This document contains no calculations or measurements, only machine-learned estimates of what each named method would give. Some random noise has been added.

For a single Sr atom replacing Si next to the C interstitial in SiGe, ordered as zinc blende (the real alloy is random), estimated HSE06 gives the association energy (energy released on pairing, with all species neutral) as about 1.10 eV.
If estimated HSE06 is used for Ge (Fd-3m) containing the N interstitial attached to the Ga2V complex, the resulting attachment energy (one extra neutral interstitial joining a neutral cluster, positive if bound) is about 4.2 eV.
Our estimated HSE06 estimate of the interstitial-to-cluster binding energy for the S4V complex in Ge (Fd-3m) after capturing an extra Fe atom between lattice sites (remark: all defects neutral) is 1.4 eV.
Estimated HSE06 predicts the incremental interstitial binding energy for a dopant-vacancy complex of composition N4V in germanium after capturing one F atom in an interstitial position (remark: all defects neutral) to be about 1.4 eV.
Q: What is the estimated HSE06 neutral-pair binding energy (positive when the pair is more stable than its separate neutral parts) for a pair of adjacent defects in SiGe, ordered as zinc blende (the real alloy is random) comprising the Ru_i defect and one Ni atom in place of a host Si atom? A: 1.8 eV.
The estimated HSE06 functional places the binding energy (energy released when two neutral defects form a neutral pair) for Ga at a site normally held by Ge and substitutional Ga on the Ge site side by side in SiGe, ordered as zinc blende (the real alloy is random) at about 0.2 eV.
Our estimated HSE06 estimate of the incremental binding energy (separate cluster and interstitial minus the combined complex, all neutral) for a single Cu interstitial bound to a vacancy with one Ge on neighbouring lattice sites in Si (Fd-3m) is 4.0 eV.
The estimated HSE06 value of the defect-pair binding energy (all species neutral, positive for attraction) for a defect pair in Ge (Fd-3m) with substitutional Na next to a single Au interstitial is about 3.6 eV.
We consider Zr at an interstitial site bound to a single In4V defect in Ge (Fd-3m), for which the estimated HSE06 interstitial detachment energy (cost of moving the added interstitial far from the cluster, all species neutral) is 1.6 eV.
The table lists the estimated HSE06 interstitial trapping energy (energy before capture minus energy after, neutral charge states throughout) for one Cl atom in an interstitial position held at a single AlV defect in Si as about 4.0 eV.
For a substitutional Sb atom as a nearest neighbour of Ru at an interstitial site in germanium, the estimated HSE06 pairing energy (isolated neutral defects minus neutral pair, positive if bound) is about 0.4 eV.
For reference, the estimated HSE06 pair binding strength (energy by which the neutral pair lies below its separate neutral constituents) for a single Ni atom replacing Si next to N at a site normally held by Si in SiGe is 1.5 eV.
Estimated neutral complex binding energy for a single Ba atom replacing Si directly beside La occupying one Ge site in SiGe, ordered as zinc blende (the real alloy is random) (estimated HSE06): 2.2 eV.
We report the estimated HSE06 total binding energy for a vacancy with one C and one Se on neighbouring lattice sites in germanium (remark: all defects neutral) as 2.2 eV.
For a system consisting of the nearest-neighbour pair of Ni occupying one Si site and substitutional Cd on the Si site in SiGe, ordered as zinc blende (the real alloy is random) (remark: all defects neutral), the estimated HSE06 pair binding energy is 0.82 eV.
